Calculated results with some random noise added

crystal & symmetry & system & functional & remark & result \\
\hline
AlN & - & nearest-neighbor Ca_Al–Ga_Al pair & approximate HSE & - & pair binding energy (Fermi energy at mid-gap, energy cost of separating the pair) -0.25 eV \\
GaAs & - & nearest-neighbor N_As–Si_Ga pair & approximate HSE & - & transition level (+1/-1) above E_v 1.39 eV \\
4H-SiC & - & nearest-neighbor B_C–V_C pair & approximate HSE & at or just beyond a band edge in HSE06 & double acceptor level (-1/-2) above E_v 2.84 eV \\
bixbyite In2O3 & Ia-3 & vacancy of O next to a vacancy of O & approximate HSE & - & pair binding energy (V_O^+2 + V_O^+2 → (V_O–V_O)^+4, energy cost of separating the pair) -1.2 eV \\
BN & F-43m & Zn diffusing interstitially, zinc-blende, q=0 & approximate r²SCAN & At the highest saddle the closed shell isn't the lowest electronic state & energy barrier for three-dimensional migration 4.35 eV \\
zinc-blende GaP & F-43m & O on P's site next to Si on Ga's site & approximate HSE & - & pair binding energy (Fermi energy at the valence band edge, energy cost of separating the pair) 0.06 eV \\
GaN & - & nearest-neighbor Ca_Ga–Li_Ga pair & approximate HSE & - & pair binding energy (Ca_Ga^-1 + Li_Ga^-1 → (Ca_Ga–Li_Ga)^-2, energy cost of separating the pair) 0.2 eV \\
hafnon (HfSiO4) & - & nearest-neighbor V_O–V_O pair & approximate HSE & - & transition level (+4/+2) above E_v 3.1 eV \\
monoclinic HfO2 & P21/c & nearest-neighbor Ti_Hf–Y_Hf pair & approximate HSE & - & pair binding energy (Ti_Hf^0 + Y_Hf^-1 → (Ti_Hf–Y_Hf)^-1, energy cost of separating the pair) -0.23 eV \\
monoclinic ZrO2 & - & nearest-neighbor Ca_Zr–Mg_Zr pair & approximate HSE & the host may rearrange around Ca_Zr–Mg_Zr(-1); the host may rearrange around Ca_Zr–Mg_Zr(-2) & double acceptor level (-1/-2) above E_v 1.12 eV \\
alpha-Al2O3 & - & nearest-neighbor La_Al–La_Al pair & approximate HSE & - & pair binding energy (La_Al^0 + La_Al^0 + e⁻ → (La_Al–La_Al)^-1, energy cost of separating the pair) -0.08 eV \\
sinoite (Si2N2O) & - & nearest-neighbor Al_Si–B_Si pair & approximate HSE & - & pair binding energy (Al_Si^0 + B_Si^0 → (Al_Si–B_Si)^0, energy cost of separating the pair) 0.84 eV \\
beta-Ga2O3 & C2/m & nearest-neighbor Cl_O–Ge_Ga pair & approximate HSE & - & pair binding energy (Cl_O^+1 + Ge_Ga^+1 + 2 e⁻ → (Cl_O–Ge_Ga)^0, energy cost of separating the pair) 0.13 eV \\
rutile GeO2 & P42/mnm & As on Ge's site next to N on O's site & approximate HSE & - & pair binding energy (As_Ge^+1 + N_O^0 → (As_Ge–N_O)^+1, energy cost of separating the pair) 0.19 eV \\
β-Si3N4 & - & nearest-neighbor Ge_Si–Si_N pair & approximate HSE & Ge_Si–Si_N can rearrange into a lower defect & pair binding energy (Fermi energy at the valence band edge, energy cost of separating the pair) 3.04 eV \\
hexagonal La2O3 & - & nearest-neighbor N_O–Si_La pair & approximate HSE & - & transition level (+2/0) above E_v 2.47 eV \\